Surrogate-model predictions

According to ML-predicted r2SCAN+rVV10, marcasite-type copper diselenide (001)/α-MoGe₂(001) has a W_sep of 2.4 J/m².

According to ML-predicted r2SCAN+rVV10, P-31m Ta2N(10-10) on Pm-3m LaPb3(110) has a W_sep of 2.23 J/m².

According to ML-predicted r2SCAN+rVV10, monoclinic Ni₃Sn₄(100)/cubic Pd₃Sn(100) has a W_sep of 3.27 J/m².

At the ML-predicted r2SCAN+rVV10 level, orthorhombic V₂B₃(010)/orthorhombic chrome carbide (001) shows a W_sep of 4.86 J/m².

At the ML-predicted r2SCAN+rVV10 level, cubic ZrIr₃(111)/rock-salt potassium hydride (100) (remark: this method failed a lab check: work of separation) shows a W_sep of 1.19 J/m².

At the ML-predicted r2SCAN+rVV10 level, antiperovskite Ti₃InN(111)/trigonal hafnium diselenide (0001) (remark: this method failed a lab check: work of separation) shows a W_sep of 1.25 J/m².

According to ML-predicted r2SCAN+rVV10, orthorhombic Hf₃AlN(001)/bct protactinium(101) has a W_sep of 3.51 J/m².

At the ML-predicted r2SCAN+rVV10 level, half-Heusler LiAlSi(110)/cubic magnesium stannide (110) shows a W_sep of 1.01 J/m².

At the ML-predicted r2SCAN+rVV10 level, cubic copper(I) chloride (110)/cubic sodium chloride (110) shows a W_sep of 0.56 J/m².

According to ML-predicted r2SCAN+rVV10, tetragonal Ti₅Se₄(110)/orthorhombic YCuS₂(100) (remark: this method failed a lab check: work of separation) has a W_sep of 0.5 J/m².

According to ML-predicted r2SCAN+rVV10, P63/mmc Nb2AlC(0001) on P21/c Co2Al9(101) has a W_sep of 4.36 J/m².

At the ML-predicted r2SCAN+rVV10 level, fcc cobalt(111)/zinc-blende zinc telluride (110) (remark: this method failed a lab check: work of separation) shows a W_sep of 1.47 J/m².